1. PtAu2Sn2Sb2 [C2/m]: ML-r²SCAN plasma energy 5.6 eV
2. Zr11Al3ZnAu [P-1]: ML-r²SCAN plasma energy 2.3 eV